According to ML-r²SCAN, Zr8NS2 in C2/m has an energy of the lowest-lying plasmon of 18.0 eV.

At the ML-r²SCAN level, Gd3Zn4Cu2B6 in P-1 shows an energy of the lowest-lying plasmon of 15.7 eV.

At the ML-r²SCAN level, YVGe4 in Amm2 shows an energy of the lowest-lying plasmon of 16.9 eV.

At the ML-r²SCAN level, Sr3MgCo in Pm-3m shows an energy of the lowest-lying plasmon of 6.7 eV.

According to ML-r²SCAN, ScCoPtSn in F-43m has an energy of the lowest-lying plasmon of 14.4 eV.

According to ML-r²SCAN, YRhAgAu in Pmmm has an energy of the lowest-lying plasmon of 11.2 eV.

According to ML-r²SCAN, MgTa6Ag7Ru3Au3 in C2/m has an energy of the lowest-lying plasmon of 13.1 eV.

At the ML-r2SCAN+rVV10 level, Mg2P in P4/nmm shows an energy of the lowest-lying plasmon of 12.5 eV.

At the ML-r²SCAN level, Ni3Pt12Zn in P4/mmm shows an energy of the lowest-lying plasmon of 22.7 eV.

At the ML-r²SCAN level, Zr4Co2CuBi in I4/mcm shows an energy of the lowest-lying plasmon of 16.0 eV.

At the ML-r²SCAN level, TaNiPt6 in Fmmm shows an energy of the lowest-lying plasmon of 21.0 eV.

According to ML-r²SCAN, Ni5PtZn6 in Cmmm has an energy of the lowest-lying plasmon of 13.6 eV.

According to ML-r²SCAN, SrIn3Ga3Ni2 in F-43m has an energy of the lowest-lying plasmon of 12.7 eV.

At the ML-r²SCAN level, ScHfNS in R3m shows an energy of the lowest-lying plasmon of 18.4 eV.

At the ML-r²SCAN level, DyPtGa in Pnma shows an energy of the lowest-lying plasmon of 14.6 eV.

According to ML-r²SCAN, ZnCo2Pd2Au in P-3m1 has an energy of the lowest-lying plasmon of 13.2 eV.

At the ML-r²SCAN level, La3BRu4 in Cmmm shows an energy of the lowest-lying plasmon of 11.3 eV.

At the ML-r²SCAN level, In2FeZr in I4/mmm shows an energy of the lowest-lying plasmon of 13.7 eV.

According to ML-r²SCAN, LaScV4Si3O2 in P6_3/mmc has an energy of the lowest-lying plasmon of 16.1 eV.

According to ML-r²SCAN, Sr2YReO6 in Fm-3m has an energy of the lowest-lying plasmon of 1.0 eV.

According to ML-r²SCAN, Hf3Ni5 in Cmcm has an energy of the lowest-lying plasmon of 16.3 eV.

At the ML-r²SCAN level, HfVB3 in Cmcm shows an energy of the lowest-lying plasmon of 22.9 eV.

At the ML-r²SCAN level, CaIr2In9 in P4/mmm shows an energy of the lowest-lying plasmon of 12.3 eV.

At the ML-r²SCAN level, Y3Fe2Ru in Cmmm shows an energy of the lowest-lying plasmon of 12.2 eV.